- orthorhombic ZrPtGe(100)/rhombohedral KLaTe2(11-20) stack: ML-r2SCAN+rVV10 with HSE06 band edges (remark: this method failed a lab check) n-type SBH 0.4 eV
- hexagonal Dy(10-10)/rhombohedral WS2(0001) stack: ML-r2SCAN+rVV10 with HSE06 band edges (remark: this method failed a lab check; 4f levels left out) n-type SBH 0.5 eV
- pyrite-type CuS2(110)/cubic LaAlO3(110) stack: ML-r2SCAN+rVV10 with HSE06 band edges (remark: this method failed a lab check) n-type SBH 2.5 eV
- C49 ZrSi2(010)/monoclinic YNbO4(22-1) stack, lattice match 2: ML-r2SCAN+rVV10 with HSE06 band edges (remark: this method failed a lab check) n-type SBH 0.9 eV
- I4/mmm TiAl3(101) on Pm-3m BaSnO3(100): ML-r2SCAN+rVV10 with HSE06 band edges (remark: this method failed a lab check) n-type SBH -0.7 eV
- tetragonal TaO2(101)/monoclinic As2Te3(001) stack: ML-r2SCAN+rVV10 with HSE06 band edges (remark: this method failed a lab check) n-type SBH 0.1 eV
- orthorhombic SrSn(010)/trigonal SiO2(01-11) stack: ML-r2SCAN+rVV10 with HSE06 band edges (remark: this method failed a lab check) n-type SBH 2.6 eV
- cubic LaH2(111)/rhombohedral Sb2TeSe2(0001) stack: ML-r2SCAN+rVV10 with HSE06 band edges (remark: this method failed a lab check) n-type SBH -0.3 eV
- tetragonal Ta2Ni(101)/orthorhombic Rh2S3(100) stack: ML-r2SCAN+rVV10 with HSE06 band edges (remark: this method failed a lab check) n-type SBH 0.4 eV
- face-centered cubic Ag(100)/cubic ZnSe(110) stack: ML-r2SCAN+rVV10 with HSE06 band edges (remark: this method failed a lab check) n-type SBH 1.0 eV
- hexagonal Ti(0001)/rhombohedral ZnGeO3(0001) stack: ML-r2SCAN+rVV10 with HSE06 band edges (remark: this method failed a lab check) n-type SBH 0.0 eV
- hexagonal Ru(0001)/cubic C(111) stack: ML-r2SCAN+rVV10 with HSE06 band edges (remark: this method failed a lab check) n-type SBH 4.5 eV
- Fm-3m Ir(100) on Fm-3m SnF3(111), fit 2: ML-r2SCAN+rVV10 with HSE06 band edges (remark: this method failed a lab check) n-type SBH 1.9 eV
- fluorite-type PtIn2(111)/orthorhombic FeSe2(010) stack: ML-r2SCAN+rVV10 with HSE06 band edges (remark: this method failed a lab check) n-type SBH 1.4 eV
- hexagonal NbN(10-10)/hexagonal MoTe2(0001) stack: ML-r2SCAN+rVV10 with HSE06 band edges (remark: this method failed a lab check) n-type SBH 1.0 eV
- rutile IrO2(101)/tetragonal Ag2BaGeS4(001) stack: ML-r2SCAN+rVV10 with HSE06 band edges (remark: this method failed a lab check) n-type SBH 1.0 eV
- Fm-3m Fe3Si(111) on R-3m KPrS2(10-14): ML-r2SCAN+rVV10 with HSE06 band edges (remark: this method failed a lab check; 4f levels left out) n-type SBH 0.6 eV
- cubic Mo3Si(100)/sillenite Bi12SiO20(110) stack: ML-r2SCAN+rVV10 with HSE06 band edges (remark: this method failed a lab check) n-type SBH 1.2 eV
- WC-type MoP(0001)/PuBr3-type DyCl3(010) stack: ML-r2SCAN+rVV10 with HSE06 band edges (remark: this method failed a lab check; 4f levels left out) n-type SBH 0.3 eV
- MAX-phase Ti2AlN(0001)/tetragonal TlInSe2(100) stack, lattice match 4: ML-r2SCAN+rVV10 with HSE06 band edges (remark: this method failed a lab check) n-type SBH 0.2 eV
- P63/mmc TaS2(0001) on P4/mbm KAlF4(001): ML-r2SCAN+rVV10 with HSE06 band edges (remark: this method failed a lab check) n-type SBH 5.6 eV
- hexagonal V2AlC(0001)/rhombohedral LiNbO3(11-20) stack: ML-r2SCAN+rVV10 with HSE06 band edges (remark: this method failed a lab check) n-type SBH 0.7 eV
- fcc Au(111)/rhombohedral Bi2Se3(0001) stack: ML-r2SCAN+rVV10 with HSE06 band edges (remark: this method failed a lab check) n-type SBH -0.8 eV
- hexagonal Re(0001)/C-type Dy2O3(110) stack: ML-r2SCAN+rVV10 with HSE06 band edges (remark: this method failed a lab check; 4f levels left out) n-type SBH 1.8 eV